orthorhombic Pd2AuBi (space group No. 51), (111) surface
functional: ML-r²SCAN+rVV10
E_surf: 1.16 J/m^2